Surrogate-model predictions

4H-SiC, N interstitial adjacent to B at a site normally held by Si
functional: estimated HSE06
defect-pair binding energy for B_Si(0) + N_i(+2) → B_Si–N_i(+2): 2.97 eV

β-Ga2O3, Ni interstitial directly beside Sc occupying one Ga site
functional: estimated HSE06
binding energy (positive if they attract) (Sc_Ga(0) + Ni_i(0) → Sc_Ga–Ni_i(0)): 0.19 eV